hexagonal CuScO2 (10-10) with a rhombohedral Zr3O (0001) overlayer by ML-r2SCAN+rVV10 with HSE06 band edges (remark: this method failed a lab check) -> electron barrier 1.50 eV
Ibam SiS2(100) on R-3m YOF(0001) by ML-r2SCAN+rVV10 with HSE06 band edges -> valence offset (film less substrate) 0.48 eV
monoclinic rubidium lithium zirconium sulfide (Rb2Li2ZrS4) [C2/m] by ML-r2SCAN -> mean electron effective mass 0.70 m_e
monoclinic Ce1 S1 Se2 [P21/m], (100) surface plane by ML-r2SCAN+rVV10 -> surface energy 0.29 J/m2
IrTa2O7 [P21/c] by ML-r2SCAN+rVV10 -> formation energy -2.44 eV/atom
interface between Nb3Au2 and GaAs (001) by ML-r2SCAN -> interface energy 0.56 J/m²
junction between KTa0.25Sb0.75O3 and KTaO3, coherently strained to (001)-oriented Ba0.5Sr0.5TiO3 by an ML model of a dielectric-dependent hybrid with spin–orbit coupling (remark: this method failed a lab check) -> electron barrier from the first layer into the second 0.91 eV
non-crystalline B0.46Zn0.4P0.14O1.44 by ML-r2SCAN+rVV10 (remark: a learned potential made the glass) -> Young's modulus 60 GPa
tetragonal yttrium selenide (Y4Se7) [P-4b2], (110) surface plane by ML-r2SCAN+rVV10 -> surface energy 0.75 J/m2
non-crystalline As5Ge27Si30Te38 by ML-r2SCAN+D3 (remark: a learned potential made the glass) -> predicted gap without tail states 1.17 eV
ScBeB4 [P6/mmm], (10-12) surface by ML-PBEsol -> work function 4.22 eV
cubic tungsten (W) [Pm-3n], dilute Mn impurity by ML-r2SCAN -> heat of solution from its element 0.48 eV
monoclinic intermetallic Os4Ni13 [C2/m], Ni vacancy migration, path: the easiest by ML-r2SCAN on a learned potential's paths -> migration barrier 1.35 eV
cubic Sc3InN (100)/cubic Si (100) junction by ML-r2SCAN+rVV10 (remark: this method failed a lab check) -> work of separation 2.61 J/m²
non-crystalline Hf0.68Al0.24W0.08O1.96 by ML-r2SCAN with HSE06's shift (remark: a learned potential made the glass; this method failed a lab check) -> predicted Tauc gap 4.39 eV
monoclinic Ce1 I3 O9 [P21/c] by ML-r2SCAN -> mean electron effective mass 7.9 m_e